Estimated by a model fitted to DFT

ML-estimated r2SCAN predicts that Ru migration by the interstitial mechanism in Si2N2O (space group Cmc21) (orthorhombic, charge 0) has a migration energy of 0.73 eV.

ML-predicted r2SCAN predicts that the H interstitial [+1] in bixbyite In2O3 has an energy barrier for diffusion (excluding formation) of 0.98 eV.

ML-estimated r2SCAN predicts that W interstitial carrying total charge +4 in monoclinic ZrO2 has a hopping barrier for long-range diffusion of 2.48 eV.

surrogate HSE06 predicts that P_O bound to a nearest-neighbour O vacancy in the -1 charge state in SiO2 (α-quartz) has a migration barrier of 5.03 eV.

estimated r2SCAN gives Pd(i)(+2) in wurtzite BeO a long-range migration barrier of 1.46 eV.

surrogate r2SCAN gives the -6 state of vacancy-assisted Be on Hf sites (with V_Hf) in HfO2 (monoclinic) a kinetic barrier to long-range diffusion of 1.85 eV.

surrogate HSE06 predicts that In interstitial carrying total charge +1 in ZnSe (space group F-43m) (zinc-blende) has a long-range migration barrier of 0.95 eV.

ML-estimated r2SCAN predicts that the +3 state of interstitially diffusing Fe in wurtzite ZnO has a migration energy of 0.97 eV.

surrogate r2SCAN predicts that Ta_int carrying total charge +5 in TiO2 (space group I41/amd) (anatase) has a migration barrier of 2.26 eV.

ML-predicted HSE06 predicts that the +1 state of interstitially diffusing Br in SnO (space group P4/nmm) (tetragonal) has an energy barrier for diffusion (excluding formation) of 0.86 eV.

ML-HSE06 gives S_int with charge -2 in Cu2O (space group Pn-3m) (cuprite) a diffusion barrier of 0.42 eV.

ML-estimated HSE06 gives vacancy-mediated nitrogen diffusion in SiC (space group P63mc) (4H, on C's site, paired with a vacancy of C, charge 0) a migration barrier of 3.69 eV.